At the ML model of a learned potential level, amorphous Pb34As12Se54 shows a dens. of 5.20 g/cc.
At the ML-r²SCAN with HSE06's shift level, (La₂O₃)₀.₄₈₁(SiO₂)₀.₃₄₁(HfO₂)₀.₁₇₈ glass (remark: a learned potential made the glass; this method failed a lab check) shows a predicted Tauc optical gap of 5.56 eV.
At the ML-r2SCAN level, a-HfO₂ covered by Re₃Pt (remark: a learned potential made the glass) shows an unrelaxed interfacial separation energy per unit area of 2.26 J m-2.
According to ML-r²SCAN+rVV10, a (011)-oriented C₂₀H₂₆MnN₄O₁₂Se₂ surface [P1̄] (from the bulk band edges) has a valence band maximum below the vacuum level of 4.87 eV.
At the ML-r²SCAN+rVV10 level, Zr₀.₆₃Si₀.₂₅Y₀.₁₂O₀.₈₅₂N₀.₇₂₆ glass (remark: a learned potential made the glass) shows an elastic modulus of 140 GPa.
At the ML-r²SCAN+rVV10 level, amorphous Ta58Nb33Ba9 oxide (remark: a learned potential made the glass) shows a formation energy E_f of -3.01 eV atom⁻¹.
According to ML-r2SCAN, the neutral Au vacancy in Au₂Sb₃ [P6₃/mmc] (Au-rich limit) has an E_f of 0.51 eV.
At the ML-r²SCAN+rVV10 with HSE06 band edges level, monolayer h-BN contacted by TaC(100) (remark: this method failed a lab check) shows an n-type barrier height of 2.00 eV.
According to ML-r2SCAN, F₁₂InK₂Sn₂Tl [P3̄1c] (calculated at 300 K) has a κ_lat without phonon-isotope scattering of 0.54 W m⁻¹ K⁻¹.
At the ML-r²SCAN+rVV10 with HSE06 band edges level, the La₂Si₂O₇(001)/t-ZrO₂(101) interface shows a valence band lineup (La₂Si₂O₇ measured from ZrO₂) of 0.00 eV.
At the ML-HSE06 with spin–orbit coupling level, the junction between In₀.₀₆₂₅Al₀.₆₈₇₅Ga₀.₂₅N and InAlN (6.25% In) on GaN(0001) (remark: this method failed a lab check) shows a valence band lineup (In₀.₀₆₂₅Al₀.₆₈₇₅Ga₀.₂₅N measured from In₀.₀₆₂₅Al₀.₉₃₇₅N) of 0.13 eV.
At the ML-r2SCAN level, AgCrFe₅Zn₃ [I4/mmm] shows an incompressibility of 125 GPa.
According to ML-r²SCAN+rVV10, Pt(110)/Ta₂N(0001) (remark: this method failed a lab check) has a work per unit area to separate the interface into two free surfaces of 6.28 J m-2.
According to ML-r²SCAN+U, Nb3W(VO4)6 [Cc] (at 300 K) has a κ_lat without phonon-isotope scattering of 1.57 W m⁻¹ K⁻¹.
At the ML-r²SCAN with HSE06 band edges level, the Se vacancy in P₂Se₆V [P1] (at the chemical potential limit most favorable to the defect) (remark: further charges may be stable) shows an E_form (EF at midgap) of 0.84 eV.
At the ML-r²SCAN with HSE06 band edges level, a Mg dopant on a Sc site in Ga₇N₈Sc [Cm] (remark: further charges may be stable) shows a (−/0) thermodynamic transition level above the valence band edge of 0.62 eV.